# Estimates from a network trained on simulations (not simulated directly)

crystal	symmetry	theory	remark	result
H10C15Br3N4F9	P4/nmm	ML-r2SCAN+rVV10	-	hole mass 5 m_e
amorphous Hf75Mg25 oxynitride with 47% N	-	ML-r²SCAN	a learned potential made the glass	static dielectric constant 22
amorphous Se45Y32Al23 oxide	-	an ML model of a learned potential	-	density 4.0 g/cm³
Si0.5625Ge0.4375/Si0.53125Ge0.46875 on Si0.5Ge0.5(001)	-	ML-HSE06 with spin–orbit coupling	this method failed a lab check	electron barrier from the first layer into the second 0.0 eV